Estimated by a model fitted to DFT

## FeAl3Si2(001) on top of Mo(100)
ML-predicted r2SCAN+rVV10 results
work of separation: 4.7 J/m²

## Imma Zn2SnO4(010) [spinel (110)] on C2/m BaBiO3(111)
ML-predicted r2SCAN+rVV10 results
work of separation: 1.7 J/m²

## YB4(110) on top of NbO(100)
ML-predicted r2SCAN+rVV10 results
work of separation: 3.7 J/m²

## CoPt(101) on top of Pd5B2(201)
ML-predicted r2SCAN+rVV10 results
work of separation: 3.3 J/m²

## InSb(110) on top of P(010)
ML-predicted r2SCAN+rVV10 results
work of separation: 0.3 J/m²

## P63/mmc Pt2B(10-10) on P4/mmm NbIr(110)
ML-predicted r2SCAN+rVV10 results
work of separation: 4.6 J/m²

## Pt(110) on top of NbRh3(100)
ML-predicted r2SCAN+rVV10 results
work of separation: 5.7 J/m²

## Pm-3m CoGa(110) on P6/mmm YSi2(11-20)
ML-predicted r2SCAN+rVV10 results
work of separation: 2.4 J/m²